1. La$_{2}$Be$_{2}$Si$_{2}$O$_{9}$ (P$\bar{1}$): ML-DFT (r2SCAN) electronic permittivity by r2SCAN 3.41
2. AgAlSnTe4 (I-4): ML-hybrid DFT (HSE06) electronic permittivity 9.0
3. Mg$_{4}$Se$_{3}$S (Pmn2$_{1}$): ML-HSEsol electronic permittivity 4.11
4. KNaGdScS4 (P21/c): ML-hybrid DFT (HSE06) electronic permittivity 4.87
5. silver lutetium zirconium sulfide (AgLuZrS$_{4}$) (Imma): ML-DFT (r2SCAN) electronic permittivity 7.47
6. ThTi2F12 (C2/m): ML-DFT (r2SCAN) electronic permittivity 2.68
7. sodium beryllium zinc phosphide (Na$_{3}$Be$_{2}$ZnP$_{3}$) (Cmcm): ML-r2SCAN and r2SCAN+rVV10 electronic permittivity 6.75
8. LiSCN (Aea2): ML-hybrid DFT (HSE06) electronic permittivity 2.98
9. lead molybdenum oxide (PbMoO$_{4}$) (Pm$\bar{3}$n): ML-DFT (r2SCAN) electronic permittivity by r2SCAN 3.95
10. BiGaO3 (R3c): ML-DFT (r2SCAN) electronic permittivity by r2SCAN 5.58
11. cesium silver fluoride (CsAgF$_{6}$) (Fm$\bar{3}$m): ML-DFT (r2SCAN) electronic permittivity 2.54
12. Nb2O5 (C2/c): ML-hybrid DFT (HSE06) electronic permittivity 5.17